Crystal  Symmetry  Case  Theory  Effective mass of electrons [m_0]
GdCl3·6H2O  P2/c  -  ML-r2SCAN+rVV10  27.5
BiNi<sub>2</sub>Sc<sub>2</sub>Sb  Pm  -  ML-r2SCAN  0.76
AgCoNb<sub>2</sub>As<sub>2</sub>  Pm  -  ML-r2SCAN  1.01
ordered AlSe<sub>0.5</sub>S<sub>0.5</sub>  P-3m1  -  ML-r2SCAN+rVV10  0.64
argyrodite Li<sub>6</sub>O<sub>5</sub>PCl  -  -  ML-r2SCAN  0.57
Sn<sub>3</sub>Ni<sub>4</sub>CdHg<sub>3</sub>PbO<sub>16</sub>  P1  -  ML-r2SCAN, without spin-orbit coupling, over all directions  0.248
NaZnCl3·2H2O  P21/c  -  ML-r2SCAN  0.46
GaPSe<sub>2</sub>S<sub>2</sub>  P222  -  ML-r2SCAN  1.48
NbPa<sub>3</sub>Fr<sub>8</sub>I<sub>12</sub>Br<sub>4</sub>Cl<sub>8</sub>  I4/mmm  -  ML-r2SCAN+rVV10  11.9
ZnTm<sub>2</sub>O<sub>2</sub>Cl<sub>4</sub>  P-3m1  -  ML-r2SCAN  0.55
Co<sub>2</sub>Ti<sub>3</sub>SbP<sub>6</sub>O<sub>24</sub>  P1  -  ML-r2SCAN+U  36
InTeCl  P213  -  ML-r2SCAN+rVV10  0.85
MnLi<sub>6</sub>O<sub>4</sub>  P-42m  -  ML-r2SCAN  0.66
ordered Cs<sub>1.5</sub>Na<sub>1.5</sub>Li<sub>11</sub>AgP<sub>5</sub>  Pmn2<sub>1</sub>  -  ML-r2SCAN+rVV10  0.48
Ca3CoFeO6  R-3c  -  ML-r2SCAN+U  13.2
diantimony tritelluride  Pnma  carriers: electrons  ML-HSE06 with spin-orbit coupling where it matters, over all directions  0.269
Zn<sub>2</sub>SiS<sub>2</sub>  P-1  -  ML-r2SCAN  0.43
C<sub>6</sub>H<sub>20</sub>N<sub>6</sub>O<sub>8</sub>Pt  P-1  -  ML-r2SCAN+rVV10  8.4
WCa<sub>2</sub>O<sub>5</sub>  C222  -  ML-r2SCAN+rVV10  2.63
GdSrSbO<sub>6</sub>  P-31c  -  ML-r2SCAN  1.67
CsLi2Ca9In3Se6S9  P1  -  ML-HSE06 with spin-orbit coupling where it matters, over all directions  0.48
AuNa<sub>2</sub>TlO<sub>2</sub>  P2/m  -  ML-r2SCAN  0.47
Sr<sub>2</sub>SiS<sub>4</sub>  P2<sub>1</sub>/c  -  ML-r2SCAN+rVV10  1.05
PbSi<sub>4</sub>O<sub>9</sub>  P321  -  ML-r2SCAN  1.51
C<sub>16</sub>H<sub>18</sub>F<sub>2</sub>N<sub>2</sub>NiO<sub>2</sub>S<sub>4</sub>  P-1  -  ML-r2SCAN+rVV10  8.8
CoFe<sub>4</sub>Cr<sub>3</sub>Tl<sub>6</sub>F<sub>22</sub>  P-1  -  ML-r2SCAN+U  1.35
CsRbScB2Br11  P-1  -  ML-r2SCAN+rVV10  10.7
UPa<sub>3</sub>Cs<sub>4</sub>S<sub>12</sub>  Im-3m  -  ML-r2SCAN+rVV10  6.3
C<sub>8</sub>H<sub>6</sub>O<sub>5</sub>Zn  Pca2<sub>1</sub>  -  ML-r2SCAN+rVV10  5.6
Ru<sub>2</sub>Ca<sub>4</sub>O<sub>9</sub>  P2<sub>1</sub>/c  -  ML-r2SCAN  5.0
WHfO<sub>4</sub>  I4<sub>1</sub>/amd  -  ML-r2SCAN+U  1.43
GaGeCl<sub>3</sub>  Cmcm  -  ML-r2SCAN+rVV10  0.57